# Output of a DFT surrogate (not simulated directly)

With ML-r2SCAN meta-GGA, we obtain for Mg$_{2}$PN$_{3}$ in P4$_{2}$/mnm, no. 136 an E$_{f}$ of -1.05 eV atom⁻¹. With ML-r2SCAN+rVV10, we obtain for amorphous Zn81La13Y6 oxynitride with 40% N (remark: a learned potential made the glass) an elastic modulus of 90 GPa. With ML-r2SCAN+rVV10, we obtain for non-crystalline In$_{0.58}$Ge$_{0.34}$W$_{0.08}$O$_{1.79}$ (remark: a learned potential made the glass) a formation energy relative to the pure elements of -1.82 eV atom⁻¹. Calculations on BaZnSe$_{2}$ in Pnma, no. 62 with ML-r2SCAN+rVV10 yield a bulk modulus B$_{0}$ of 42.8 GPa. With ML-r2SCAN meta-GGA, we obtain for Ru alloyed with Sn (T = 550 K) an intergranular segregation free energy of -0.70 eV. Calculations on TmYO$_{2}$ICl in P3m1, no. 156 (temperature: 300) with ML-r2SCAN+D4 yield a directionally averaged lattice thermal conductivity κ$_{l}$ at room temperature for a monoisotopic composition (Peierls–Boltzmann equation, r2SCAN) of 9.0 W/m·K. Calculations on N on the O site ($\mathrm{N_{O}}$) in PrOBr (praseodymium oxide bromide) in P4/nmm, no. 129 with ML-r2SCAN+rVV10 with HSE06 band edges (remark: further charges may be stable; 4f levels left out) yield a transition level ε(0/-1) measured from the VBM of 1.84 eV. With ML-r2SCAN meta-GGA, we obtain for the (100) surface of RuNbO4 in P-421m an IP of 5.78 eV. Calculations on Y$_{18}$Ga$_{6}$Si$_{3}$B$_{4}$S$_{48}$ in P3, no. 143 with ML-r2SCAN meta-GGA yield a shear modulus μ of 33.4 GPa. Calculations on SrP2O6 in C2/c with ML-r2SCAN meta-GGA yield an E$_{f}$ of -2.72 eV atom⁻¹. Calculations on non-crystalline Te$_{0.55}$In$_{0.19}$Nb$_{0.17}$Si$_{0.09}$O$_{1.99}$ with ML-r2SCAN with HSE06's shift (remark: a learned potential made the glass; this method failed a lab check) yield an estimated Tauc band gap of 3.76 eV. Calculations on Mg on the Ga site ($\mathrm{Mg_{Ga}}$) in GaN (gallium mononitride) in P6$_{3}$mc, no. 186 with ML-r2SCAN meta-GGA (remark: further charges may be stable) yield a transition level ε(0/-1) measured from the VBM of 0.27 eV. With ML-r2SCAN meta-GGA, we obtain for Ti4C3 in Cmmm a bulk resistivity at room temperature of 20.9 uOhm cm. Calculations on BaSiV$_{2}$O$_{8}$ in C2/m, no. 12 with ML-r2SCAN meta-GGA yield an effective mass of holes of 2.22 m₀. With ML-r2SCAN+rVV10, we obtain for non-crystalline Sn$_{0.45}$In$_{0.28}$Zr$_{0.21}$Ge$_{0.06}$O$_{1.86}$ (remark: a learned potential made the glass) a formation energy relative to the pure elements of -2.17 eV atom⁻¹. Calculations on SrMoWO$_{4}$ in P1, no. 1 with ML-r2SCAN meta-GGA yield a shear modulus μ of 63 GPa.